Learned estimates of DFT results for materials that may not exist

ML-r2SCAN run on Cs-In-Al compound Cs3In2Al7 in P3m1 (remark: without LO-TO splitting) finished: highest optical phonon frequency at Γ = 361 cm^-1
ML-r2SCAN+rVV10 run on UBr2Cl2O in Pmma (remark: without LO-TO splitting) finished: highest optical phonon frequency at Γ = 738 cm^-1